Machine-learning estimates, not calculations

α-Al2O3, Mo_i [+4]; estimated r2SCAN; migration barrier: 3.93 eV
ferroelectric orthorhombic HfO2, Be in place of one Hf atom paired with C substituting for O; ML-predicted HSE06; fixed-charge binding energy for Be_Hf(-2) + C_O(+2) → Be_Hf–C_O(0): 2.72 eV